Surrogate-model predictions

- monoclinic Nb₆C₅(110) grown on orthorhombic Bi₂GeO₅(100): estimated r2SCAN+rVV10 (remark: this method failed a lab check: work of separation) W_sep 2.6 J/m2